None of the values below was calculated or measured; each is a machine-learned estimate of what the named method would yield. Some random noise has been added.

The ML-estimated r2SCAN value of the minimum segregation energy (interface minus semiconductor interior, at the most favourable site) for interstitial Mo sitting between the amorphous Tb2O3 film and the Si(001) surface (remark: an idealized interface; a learned potential made the glass) is -0.6 eV.
The table lists the ML-estimated r2SCAN interface segregation energy for an interface between ScRh and SiGe(110) containing an interstitial Cr atom (remark: an idealized interface) as -1.2 eV.
If you need the segregation energy (final minus initial energy as the dopant leaves the semiconductor interior for the best interface site) for an extra Au atom between lattice sites at the junction of La5Si3 and SiGe(001) (remark: an idealized interface), ML-estimated r2SCAN gives about -4.0 eV.
Property: interfacial segregation energy (energy at the preferred interface site, taking the semiconductor interior as zero); system: S on a host lattice site at the interface of Si(111) with an overlayer of ErAu (relaxed from COD 1510124) (remark: an idealized interface); ML-estimated r2SCAN value: -2.53 eV.
Based on ML-estimated r2SCAN, the bulk-to-interface segregation energy for the C-on-Si substitution at the interface of Si(111) with an overlayer of IrO2 (rutile type) (remark: an idealized interface) is estimated at about -2.0 eV.
Modelling one Nb atom in an interstitial position located at the Si(111)/Zr5Si3 boundary (remark: an idealized interface) with ML-estimated r2SCAN, one finds that the interfacial segregation energy is -2.54 eV.
In ML-estimated r2SCAN, the best-site segregation energy (interface minus semiconductor interior) associated with Zn occupying one Si site sitting between the Ti film and the Si(001) surface (remark: an idealized interface) is -2.12 eV.
In the case of Zn occupying one Ge site at the junction of ZrSi and Ge(111) (remark: an idealized interface), the segregation energy (dopant energy at the best interface site minus that inside the semiconductor) from ML-estimated r2SCAN is -0.78 eV.
System: the Sb-on-Si substitution at the interface of Si(001) with an overlayer of RhGa (remark: an idealized interface); functional: ML-estimated r2SCAN; best-site segregation energy: -0.76 eV.
ML-estimated r2SCAN puts the best-site segregation energy for the Hf/Si(001) heterointerface hosting Sb occupying one Si site (remark: an idealized interface) at -0.7 eV.
For the dopant segregation energy for interstitial Ta where amorphous TiZrO4 meets Ge(001) (remark: an idealized interface; a learned potential made the glass), the ML-estimated r2SCAN value is -6.75 eV.
